Output of a DFT surrogate for possibly hypothetical materials (not simulated directly)

Ga₀.₄₃₇₅In₀.₅₆₂₅Sb/Mg₀.₃₁₂₅Cd₀.₆₈₇₅Se heterojunction, pseudomorphic on In₀.₂₅Al₀.₇₅Sb(001) by ML-HSE06+SOC (remark: this method failed a lab check) => electron barrier from the first layer into the second -0.1 eV
Al₀.₃₁₂₅Ga₀.₆₈₇₅As₀.₆₂₅Sb₀.₃₇₅/Al₀.₄₃₇₅In₀.₅₆₂₅As heterojunction, pseudomorphic on InP(001) by ML-HSE06+SOC (remark: this method failed a lab check) => electron barrier from the first layer into the second -0.2 eV